Machine-learning estimates, not calculations

Hf0.5Zr0.5O2 in hafnia's polar orthorhombic form, with Hf and Zr in alternate (001) planes, Ge on Hf's site next to Mg on Hf's site by surrogate HSE06 => complex binding energy, Ge_Hf(0) + Mg_Hf(+1) → Ge_Hf–Mg_Hf(+1) 0.87 eV
monoclinic Ga2O3, single Re atom replacing Ga immediately neighbouring the Lu-on-Ga substitution by ML-estimated HSE06 => binding energy (positive if they attract) (Lu_Ga(0) + Re_Ga(+1) → Lu_Ga–Re_Ga(+1)) 0.07 eV
crystalline InGaZnO4, with Ga and Zn ordered in rows, titanium replacing an indium atom next to a W_Zn substitution by estimated HSE06 => binding energy (positive if they attract) (Ti_In(+1) + W_Zn(+1) → Ti_In–W_Zn(+2)) -0.25 eV
cubic BN, As_B substitutional defect with a single Be atom replacing B as its nearest neighbour by ML-predicted HSE06 => binding energy evaluated at the valence band's top 1.46 eV
zinc-blende GaSb (space group F-43m), P occupying one Sb site adjacent to an empty Sb lattice site by ML-estimated HSE06 => complex binding energy, P_Sb(0) + v_Sb(-1) → P_Sb–v_Sb(-1) 0.24 eV
zinc-blende InP, Ca atom occupying an In site paired with Cd in place of one In atom by estimated HSE06 => binding energy (positive if they attract) (Fermi level at the conduction band's bottom) -0.31 eV
m-HfO2, Na_Hf-Si_Hf complex by ML-predicted HSE06 => neutral-state association energy 1.48 eV
cubic In2O3, nearest-neighbor pair of Y replacing an In atom and Be at an In site by surrogate HSE06 => reaction energy gain for Be_In(+1) + Y_In(0) → Be_In–Y_In(+1) 0.37 eV